Estimates, from a fitted model

# ML-estimated volume per atom [Å³]; ML-estimated melting point [K]; ML-estimated formation enthalpy [eV/atom]; ML-estimated total thermal conductivity [W m⁻¹ K⁻¹]
SbInS3 (Pnma): 23 980 -0.50 1.0
In17Rh10: 18.8 1300 -0.44 20
Tl1.8Rb0.2FeC5N6O: 17.8 630 0.08 1.6
Sc2Cu: 19.8 1200 -0.23 12
CoH20C8Cl2O6: 9.4 390 -0.48 2.1
Fe2Zn3Cl2O5: 14.0 1400 -1.64 4.5
NaGa5H5: 14.9 490 -0.09 2.2
orthorhombic Cs2V2TeSe2O14 (Pbcn, No. 60): 16.3 930 -1.65 1.3
Sr1.94Mg0.06FeTaO6: 12.5 2200 -2.98 3.7
YB2Rh3: 13.0 2200 -0.73 26
CuPbF6: 13.8 720 -1.92 1.9
monoclinic Ca2CTeO6 (P2_1/c, No. 14): 13.7 1300 -2.29 1.4
SrAl2Si3N4O4: 12.8 1900 -2.35 4.1
Mn2H6O5F4: 9.1 590 -1.61 2.6
triclinic Ba2Mn2CuS2O14 (P-1, No. 2): 13.1 1100 -2.04 1.9
Na3EuSi3O9: 13.2 1500 -2.98 3.4